Machine-learning estimates, not calculations

At the estimated r²SCAN+rVV10 level, a Co2MnSi(110)/HgCdTe2(001) [zincblende (100)] stack (remark: this method failed a lab check: work of separation) shows a W_sep of 1.2 J/m².
At the estimated r²SCAN+rVV10 level, F-43m GaP(100) on Fm-3m Mg2Si(111) shows a W_sep of 1.4 J/m².
According to estimated r²SCAN+rVV10, P4/nmm PbBrF(001) on P3121 Te(10-10) has a W_sep of 0.2 J/m².
According to estimated r²SCAN+rVV10, a TiB(210)/Au2O3(110) stack (remark: this method failed a lab check: work of separation) has a W_sep of 5.9 J/m².